Values estimated by a neural network for real and hypothetical materials (not first-principles results):

Q: What does ML-r2SCAN give for monoclinic Y₅Cu₃Te₄Se₅ (C2/m, #12)?
A: The cell volume per atom is 27 A^3/atom.

Q: What does ML-r2SCAN give for Y6Sc2Zn (Immm)?
A: The cell volume per atom is 29 A^3/atom.